Estimates, from a fitted model

Columns: ML-estimated c lattice parameter [Å]; ML-estimated thermal conductivity λ [W/(m K)]; ML-estimated mean atomic volume [Å³ per atom]; ML-estimated melting point [K]; ML-estimated enthalpy of formation ΔH_f [eV/atom]
KAg$_{2}$Te$_{2}$ (I4/mmm) | 12.0 5.1 29.0 960 -0.48
Ca$_{0.83}$Mn$_{1.17}$C$_{2}$O$_{6}$ (R$\bar{3}$) | 16.6 3.62 10.98 1300 -2.1